According to ML-r²SCAN+rVV10, P21/m Bi2In4S9(001) on C2/m Ga2O3(100) (remark: this method failed a lab check) has an ideal work of separation of 0.5 J/m².
According to ML-r²SCAN+rVV10, a-SiKSrON (31.5 at.% Si, 6.9 at.% K, 4.7 at.% Sr, 28.4 at.% O and 28.4 at.% N) (remark: a learned potential made the glass) has a material density of 2.9 g/cm3.
At the ML-r2SCAN level, largely disordered Pb3Ni on amorphous ZrO2 with 4.5 O/nm² between them (remark: a learned potential made the glass; this method failed a lab check) shows an effective workfunction Φ<sub>eff</sub> of 4.6 eV.
At the ML-r²SCAN+rVV10 level, SnSbTe3 (R3m) shows a compression modulus of 33 GPa.
According to ML-r2SCAN, La<sub>3</sub>CdS (lanthanum cadmium sulfide) (Pnma, No. 62) has a resistivity ρ at 300 K of 157 uOhm cm.
According to ML-r²SCAN+rVV10, SnSr<sub>6</sub>Na<sub>4</sub>KSb<sub>7</sub> (P-1, No. 2) has a predicted band gap E<sub>g</sub> of 0.8 eV.
At the ML-r2SCAN level, the (112) surface of SrPbGa2Si8N14 (P-4) shows a surface energy per unit area of 1.9 J/m².
At the ML-r2SCAN level, amorphous SiO2/HfO2 with an oxide layer of 75% Yb and 25% Nd (remark: a learned potential made the glass; this method failed a lab check; the HfO2 is largely crystalline) shows a change in threshold voltage of -0.35 V.